* a-Ca₀.₆₈Ge₀.₁₉Si₀.₀₉P₀.₀₄O₁.₃₄: ML-r²SCAN with HSE06's shift (remark: a learned potential made the glass; this method failed a lab check) estimated Tauc bandgap E_g 5.0 eV
* hexagonal ReFeIr₂ (P6̄m2): ML-r2SCAN bulk modulus K 310 GPa
* trigonal Y₃AlSb₄ (P3m1): ML-r²SCAN+rVV10 bulk modulus K 60 GPa
* cubic Zn₃₂S₃₁ (P4̄3m), temperature: 300: ML-r²SCAN+rVV10 average lattice thermal conductivity κ_L at 300 K without isotope scattering (Boltzmann transport equation, r2SCAN) 21 W/(m K)